Estimated by a model fitted to DFT

Task: estimate the ML-r2SCAN+rVV10 result for Al(111) on Ni2B(101) (CuAl2 structure) (remark: this method has passed no lab check, and failed one on pairs that react).
Answer: work of separation (WoS) 4.07 J/m^2

Q: What does ML-r2SCAN+rVV10 give for P4/mmm FePd(101) on P63mc BeO(0001)A (remark: this method failed a lab check: work of separation)?
A: The work of interfacial separation is 2.59 J/m^2.